Estimates for ideal, clean interfaces

At the ML-predicted r2SCAN+rVV10 level, MoC(11-20)/Mo5Si3(110) shows a work of interfacial separation of 4.35 J/m². At the ML-predicted r2SCAN+rVV10 level, ZrSiSe(001)/YSe(100) shows a work of interfacial separation of 0.96 J/m². At the ML-predicted r2SCAN+rVV10 level, Cmcm YGe3(010) on R-3m NaN3(11-20) (remark: this method failed a lab check: work of separation) shows a work of interfacial separation of 0.71 J/m². According to ML-predicted r2SCAN+rVV10, I4/mmm Cs2HgO2(001) on Fm-3m KI(100) has a work of interfacial separation of 0.16 J/m².